Estimates, from a fitted model

ML-estimated static dielectric constant
InK2TeBr3, 7.3
AgSmTe2, 18.5
Ba2LaTaS6, 36.4
GeC, 10.1
TcMnO4, 13.0
Cd12Ge17B7.6Cr0.4O58, 10.2
ZnO0.2S0.8, 8.8
WCoF6 [R-3, #148], 5.4
ZnBa2Ge2S7, 8.8
Ta3EuSr3O12, 29.4
InK3As2 [P-1, #2], 11.3
Na6FeS4, 8.8
Be3Nd2O21Ta6, 27.5
SrHf0.7Ti0.3O3, 48.2
Nd3PrCa4O10 [Cm, #8], 21.8
Sr8Sb4H2O, 18.1